ML-DFT-r2SCAN gives Mg2PdSi (P63/mmc) a reflectance (633 nm) of 51.8 %.

ML-DFT-r2SCAN gives CaAl6Bi2Ir2Pd (I4mm) a reflectance (633 nm) of 51.8 %.

ML-DFT-r2SCAN predicts that CoNiSn2Bi2 (P-31m) has a reflectance (633 nm) of 60.2 %.

ML-DFT-r2SCAN gives Al11SnGeIr7 (C2/m) a reflectance (633 nm) of 48.8 %.

ML-DFT-r2SCAN predicts that SrCu3As2 (C2/m) has a reflectance (633 nm) of 40.0 %.

ML-DFT-r2SCAN gives Mn3Cu4 (I4/mmm) a reflectance (633 nm) of 54.0 %.

ML-DFT-r2SCAN gives Ti3Zr3Sn2 (Pmmm) a reflectance (633 nm) of 55.0 %.

ML-DFT-r2SCAN predicts that UNi4Ga (F-43m) has a reflectance (633 nm) of 54.8 %.

ML-DFT-r2SCAN gives Ca2Ag (Cmcm) a reflectance (633 nm) of 75.8 %.

ML-DFT-r2SCAN gives Lu3RhO3 (C2/m) a reflectance (633 nm) of 36.6 %.

ML-DFT-r2SCAN gives Ge2Ga3 (C2/c) a reflectance (633 nm) of 56.2 %.

ML-DFT-r2SCAN predicts that GePt (P4/mmm) has a reflectance (633 nm) of 58.5 %.